Crystal	Method	Remark	Schottky barrier Φn [eV]
Fm-3m Co2MnSi(211) on I4/mmm Pr2O2Te(101)	ML-r2SCAN+rVV10 with HSE06 band edges	this method failed a lab check; 4f levels left out	0.9